## melt-quenched amorphous Ge13Si19As34Se4S30 (at.%)
an ML model of a learned potential results
ρ_mass: 3.17 g cm⁻³

## amorphous Sb91Al9 oxynitride with 90% N
ML-r2SCAN+rVV10 results
remark: a learned potential made the glass
Young's modulus (Y): 59 GPa

## KNa2VO4 (space group I-42m)
ML-r²SCAN results
formation energy: -2.35 eV atom⁻¹

## GaAl3P4 (space group I-42m)
ML-HSE results
formation energy: -0.67 eV atom⁻¹

## AlAs1−xSbx (x = 0.875)/Al0.125Ga0.875As0.0625Sb0.9375 heterostructure on a (110) InAs substrate
ML-HSE06 + spin-orbit coupling results
remark: this method failed a lab check
conduction band offset (Al0.125Ga0.875As0.0625Sb0.9375 relative to AlAs0.125Sb0.875): -0.35 eV

## Er2TeSe3 (space group Pbcm)
ML-r2SCAN+rVV10 results
shear modulus G: 38.8 GPa

## largely disordered AuNb on amorphous ZrO2 with 4.5 O/nm² between them
ML-r²SCAN results
remark: a learned potential made the glass
W_sep (unrelaxed): 3.52 J/m2

## amorphous SiO2/HfO2 stack with an oxide layer whose cations are 75% thulium and 25% magnesium
ML-r²SCAN results
remark: a learned potential made the glass; this method failed a lab check; the HfO2 is largely crystalline
threshold-voltage change (ΔVTH): -0.273 V

## intermetallic Ti3RuIr (space group I4mm)
ML-r²SCAN results
predicted bandgap: 0.00 eV

## Y8C3OS3 (space group R-3m), (0001) slab
ML-r²SCAN results
surface energy σ: 1.11 J/m2

## MgTe/Zn0.375Cd0.5625Mg0.0625Te heterostructure on a (001) CdTe substrate
ML-HSE06 + spin-orbit coupling results
remark: this method failed a lab check
conduction band offset (Zn0.375Cd0.5625Mg0.0625Te relative to MgTe): -0.84 eV

## SmAuP2 (samarium gold phosphide) (space group P4/nmm)
ML-r²SCAN results
ρ(300 K): 25.5 μΩ·cm